# Values estimated by a neural network for known or invented materials (not simulated directly)

Ac2 K3 S6 Y1 [C2/m] was studied in ML-HSE06, where its predicted band gap equals 3.65 eV. Within ML-HSEsol, Bi2 Cu4 Mn3 S2 [R-3m] is found to have a predicted band gap of 0.00 eV. Within ML-DD-r2SCANH with spin-orbit coupling, Al4 Fe1 Ga7 N12 [Pnn2] is found to have a predicted band gap of 3.69 eV. C11H11F3O7 [P-1] was studied in ML-HSE06, where its predicted band gap equals 5.19 eV. Within ML-HSE06, LiCuAsO4 [Pnma] is found to have a predicted band gap of 3.83 eV. Within ML-HSE06, Al3 Ca1 F12 O2 P1 [Cmcm] is found to have a predicted band gap of 8.36 eV. Within ML-HSE06, In1 Li1 Lu2 S6 [Ama2] is found to have a predicted band gap of 2.33 eV. Within ML-HSE06, BaCeCuS3 [Cmcm] is found to have a predicted band gap of 2.00 eV. Within ML-HSE06, In2GeTe [P-3m1] is found to have a predicted band gap of 0.24 eV. Within ML-HSE06, holmium oxide hydroxide (HoO(OH)) [Pmn2_1] (remark: 4f levels left out) is found to have a predicted band gap of 5.90 eV. Within ML-HSE06, Ge1 Li2 Sr1 [Pmmn] is found to have a predicted band gap of 0.15 eV. As2 Ge1 In4 Te1 [P-1] was studied in ML-GW (G0W0 from r2SCAN), where its predicted band gap equals 0.44 eV.